Estimates, from a fitted model

ML-estimated C_44 [gigapascals]
CPt = 75
TiFe0.0364C0.8736 (Fm-3m, No. 225) = 173
FeMnNi2 = 123
CsZnCl3 = 5.5
Li2Ho3TlSe6 = 26.9
TlMo2PSe6 = 16.0
PdGa2O4 = 83
silver monohydride = 23.1
EuPd3B0.128La0.192 = 41.6
NbSeO = 17.8
AgAl3 = 23.3
Cu2.3594Rh0.5898Al0.9088Ir0.142 = 79
Co0.25MnFe2.75 = 125
Cs4Pd3Cl10 = 5.1
Sn0.1P0.9 = 22.6
Cr0.66Ti0.34 = 74
Al0.783Mn0.261Ni0.904Pt0.048 = 106
Fe1.8Ni2.2 = 118
Hf0.7Y0.3O1.909 = 90
K2Se0.6Te0.4Cl6 = 9.3
Sn0.99Pd0.0776Co0.0024Se2 = 13.1
chromous oxide = 77
Rb2AgTbCl6 = 7.0
Mn3Ga2(SnO4)3 = 69